A machine-learned model estimated all of the following values to approximate the stated functional; they are not calculations or measurements. Some random noise has been added.

If you need the pairing energy (> 0 is attractive) for neutral pair from neutral constituents for a Be atom occupying an Al lattice site next to a Cl atom occupying an O lattice site in corundum (alumina), ML-predicted HSE06 gives 7.3 eV.
According to ML-predicted HSE06, the binding energy (energy released when two neutral defects form a neutral pair) for one gold atom adsorbed on the sheet and chlorine at a site normally held by S side by side in 1L-MoS2 equals 2.5 eV.
The entry for the S_Si–Nb_i complex in zincblende Si0.5Ge0.5 (atomically ordered alloy) records the ML-predicted HSE06 E_bind (neutral defects, isolated defects minus complex) as 1.47 eV.
Result for Fe(110) on Co-terminated CoSi(111) with nitrogen at 6.0 atoms per nm² between them (remark: this method has passed no lab check, and failed one on pairs that react), ML-predicted r²SCAN+rVV10 level, relaxed work of adhesion: 2.2 J/m2.
Property: relaxed work of separation (cost per unit area of detaching the film, with the impurity on the more favourable face); system: the Os(0001)/ε-TaN-type TaN(10-11) boundary decorated with 9.0 atoms/nm² of oxygen (remark: not checked against measurements); ML-predicted r2SCAN value: 0.52 J/m2.
Using ML-predicted r²SCAN+rVV10, we find that the relaxed separation energy per unit area for the Pd(001)/CdF2(111) interface with chlorine at an areal density of 6.4 nm^-2 (remark: this method failed a lab check: a work of adhesion's change between two substrates) is 0.4 J/m2.
The ML-predicted HSE06 functional places the binding energy for neutral defects (positive = bound) for the (Sᵢ + P(O)) complex in cubic indium(III) oxide at about 1.65 eV.
